Output of a DFT surrogate for materials that may not exist (not simulated directly)

## Tm3Al4 (Cmcm)
ML-r²SCAN results
compression modulus: 73 GPa

## CGd<sub>4</sub>LiSi<sub>9</sub>Th<sub>2</sub> (Pca2<sub>1</sub>)
ML-r²SCAN results
compression modulus: 91 GPa